# ML estimates

Calculations on amorphous SiO<sub>2</sub>/HfO<sub>2</sub> with a dipole layer of Ra oxide with ML-r²SCAN (remark: a learned potential made the glass; this method failed a lab check; the HfO2 is largely crystalline) yield a threshold shift of -1.120 V.
Calculations on the a-SiO<sub>2</sub>/a-HfO<sub>2</sub> heterostructure with a ternary oxide interlayer of 50 cation% Nd and 50 cation% V at a cation sheet density of 3.6×10¹⁴ cm⁻² with ML-r²SCAN (remark: a learned potential made the glass; this method failed a lab check; the HfO2 is largely crystalline) yield a threshold shift of -0.335 V.
With ML-r²SCAN, we obtain for a stack with a mixed oxide of indium (50%) and cesium (50%) between amorphous SiO<sub>2</sub> and amorphous HfO<sub>2</sub> (remark: a learned potential made the glass; this method failed a lab check; the HfO2 is largely crystalline) a threshold shift of -1.249 V.
With ML-r²SCAN, we obtain for a stack with a mixed oxide of gallium (50%) and thallium (50%) between amorphous SiO<sub>2</sub> and amorphous HfO<sub>2</sub> (remark: a learned potential made the glass; this method failed a lab check; the HfO2 is largely crystalline) a threshold shift of -0.747 V.
With ML-r²SCAN, we obtain for a stack with a mixed oxide of cerium (50%) and radium (50%) between amorphous SiO<sub>2</sub> and amorphous HfO<sub>2</sub> (remark: a learned potential made the glass; this method failed a lab check; the HfO2 is largely crystalline) a threshold shift of -0.744 V.
With ML-r²SCAN, we obtain for amorphous SiO2/HfO2 with an oxide layer of 50% Sm and 50% Sr, at 10.9×10¹⁴ cations/cm² (remark: a learned potential made the glass; this method failed a lab check; the HfO2 is largely crystalline) a threshold shift of -0.892 V.
With ML-r²SCAN, we obtain for amorphous SiO2/HfO2 with an oxide layer of 50% Al and 50% Po (remark: a learned potential made the glass; this method failed a lab check; the HfO2 is largely crystalline) a threshold shift of -0.600 V.
With ML-r²SCAN, we obtain for amorphous SiO2/HfO2 with an oxide layer of 50% B and 50% Sc, at 10.9×10¹⁴ cations/cm² (remark: a learned potential made the glass; this method failed a lab check; the HfO2 is largely crystalline) a threshold shift of -0.173 V.
Calculations on amorphous SiO<sub>2</sub>/HfO<sub>2</sub> with a dipole layer of Mo oxide (10.9×10¹⁴ cations/cm²) with ML-r²SCAN (remark: a learned potential made the glass; this method failed a lab check; the HfO2 is largely crystalline) yield a threshold shift of -0.245 V.
Calculations on amorphous SiO2/HfO2 with an oxide layer of 75% Ho and 25% B with ML-r²SCAN (remark: a learned potential made the glass; this method failed a lab check; the HfO2 is largely crystalline) yield a threshold shift of -0.279 V.
Calculations on a stack with a mixed oxide of gadolinium (75%) and sodium (25%) between amorphous SiO<sub>2</sub> and amorphous HfO<sub>2</sub> with ML-r²SCAN (remark: a learned potential made the glass; this method failed a lab check; the HfO2 is largely crystalline) yield a threshold shift of -0.849 V.
Calculations on a stack with a mixed oxide of boron (50%) and promethium (50%) between amorphous SiO<sub>2</sub> and amorphous HfO<sub>2</sub> with ML-r²SCAN (remark: a learned potential made the glass; this method failed a lab check; the HfO2 is largely crystalline) yield a threshold shift of -0.371 V.